Estimates for ideal, clean interfaces

We ran estimated r2SCAN+rVV10 on the TiN(100)/TaB(010) interface and found that its work of separation is 2.8 J/m².

When the ZnAl2Se4(100)/Ca3Ti2O7(100) interface is calculated with estimated r2SCAN+rVV10, the work of separation is 0.36 J/m².

We ran estimated r2SCAN+rVV10 on the Cu3Al(001)/TiRe(100) interface and found that its work of separation is 4.08 J/m².

We ran estimated r2SCAN+rVV10 on the AlB2(0001)/Pt(110) interface and found that its work of separation is 5.87 J/m².